Surrogate-model predictions

At the ML-predicted r2SCAN+rVV10 level, P63mc InN(10-10) on Immm Sr2PdO3(001) shows a work of separation of 1.19 J m⁻².